To the reader: each result here is what a machine-learned model estimates the named functional would give, not a calculation or measurement. Some random noise has been added.

Within estimated r2SCAN, the segregation energy (negative when the best interface site is more stable than a site inside the semiconductor) for an interface between Hf3Si2 (U3Si2 type) and Si(001) containing Ge substituting for Si (remark: an idealized interface) comes to about -0.2 eV.
The segregation energy per atom (most stable interface position minus a position inside the semiconductor) that estimated r2SCAN assigns to the O_i defect at the buried interface of LaZn5-covered Ge(001) (remark: an idealized interface) is about -1.8 eV.
The estimated r2SCAN functional places the interfacial segregation energy (energy at the preferred interface site, taking the semiconductor interior as zero) for vanadium at an interstitial site located at the Si(110)/TaRh3 boundary (remark: an idealized interface) at -1.99 eV.
For Se at a site normally held by Si at the Cu/Si(001) interface (remark: an idealized interface), the dopant segregation energy (best interface site relative to the semiconductor interior, negative if the interface is preferred) at the estimated r2SCAN level of theory is about -1.6 eV.
For the dopant segregation energy of the Al_Si substitutional defect at the boundary between Si(001) and a film of amorphous Lu0.8Ti0.2O1.6 (remark: an idealized interface; a learned potential made the glass), estimated r2SCAN yields about -1.2 eV.
The estimated r2SCAN value of the best-site segregation energy for Ga at a site normally held by Si at the interface of Si(110) with an overlayer of YPt2 (relaxed from COD 2310882) (remark: an idealized interface) is -0.7 eV.
This section concerns Zn substituting for Ge in the interfacial region of TaMoN (relaxed from COD 1525430)/Ge(001) (remark: an idealized interface), whose best-site segregation energy (interface minus semiconductor interior) in estimated r2SCAN is -1.0 eV.
The estimated r2SCAN data give the best-site segregation energy (interface minus semiconductor interior) for Be substituting for Si at the amorphous Zr0.9Al0.1O1.95/Si(001) interface (remark: an idealized interface; a learned potential made the glass) as -1.07 eV.
As for substitutional Bi on the Ge site at the interface between TiSi2 and Ge(111) (remark: an idealized interface), the dopant segregation energy (best interface site relative to the semiconductor interior, negative if the interface is preferred) with estimated r2SCAN comes out at -1.80 eV.
We consider P substituting for Ge at the junction of Pt3Sn and Ge(001) (remark: an idealized interface), for which the estimated r2SCAN interfacial segregation energy is about -1.38 eV.
The segregation energy (negative when the best interface site is more stable than a site inside the semiconductor) that estimated r2SCAN assigns to the Nb_i defect at the interface of SiGe(001) with an overlayer of amorphous Nb0.9Ti0.1O2.45 (remark: an idealized interface; a learned potential made the glass) is -2.6 eV.
With estimated r2SCAN, the dopant segregation energy for a single Se atom replacing Si at the interface of Si(001) with an overlayer of RhSb (remark: an idealized interface) is about -2.2 eV.
For one Co atom in an interstitial position at the interface of PdGe on Si(111) (remark: an idealized interface), the segregation energy per atom (most stable interface position minus a position inside the semiconductor) expected from estimated r2SCAN is -1.86 eV.
The short answer is that the estimated r2SCAN best-site segregation energy (interface minus semiconductor interior) for an interstitial Zr atom at the interface of W on Ge(001) (remark: an idealized interface) is -1.91 eV.
